## Ta$_2$Mn$_5$HgC$_3$ in Immm
ML-r2SCAN meta-GGA results
volume: 12.2 Å³ per atom

## TmCr$_4$Fe$_8$ in I4/mmm
ML-r2SCAN meta-GGA results
remark: 4f moments left out
largest atomic moment: 2.87 μB

## yttrium tantalate in P2/c
ML-r2SCAN meta-GGA results
longitudinal sound speed: 5.98 km/s

## Mg15FeSi8O32 in C2/m
ML-r2SCAN+U results
largest atomic moment: 3.40 μB

## C$_5$H$_6$MnN$_2$O$_6$ in P2$_1$/c
ML-r2SCAN+U results
hole density of states mass: 15.1 m_e

## LaAlSn2 in P4/mmm
ML-r2SCAN meta-GGA results
hydrostatic bulk modulus: 60 GPa

## LaPt$_2$Al$_2$ in I4/mmm
ML-r2SCAN meta-GGA results
interband ε2 (5 eV): 7.56

## Ce$_2$Ca$_6$O$_{13}$ in C2/m
ML-r2SCAN+U results
elastic constant (C66): 48.7 GPa

## NiCuPd$_2$ in P4/mmm
ML-r2SCAN meta-GGA results
bulk over shear modulus: 2.94

## ScSi$_2$Sn$_2$ in Immm
ML-r2SCAN+rVV10 results
permittivity at 633 nm (ε2): 31.5

## ScInFe$_2$O$_6$ in P2$_1$/c
ML-r2SCAN+U results
distance to the next conduction band of its spin: 0.01 eV

## ZrNbPtAl in Pmmm
ML-r2SCAN meta-GGA results
interband ε2 (2 eV): 18.7

## Sc3Ga3Ge in Imm2
ML-r2SCAN meta-GGA results
bulk over shear modulus: 1.55

## cubic InSb(110)/tetragonal CoPt(001)
ML-r2SCAN+rVV10 results
shortest distance across: 2.55 Å

## Cu3NiFe2O8 in R-3m
ML-r2SCAN meta-GGA results
magnon bandwidth: 276 meV

## Ca$_3$PdP$_4$ in Immm
ML-r2SCAN+rVV10 results
hydrostatic bulk modulus: 66 GPa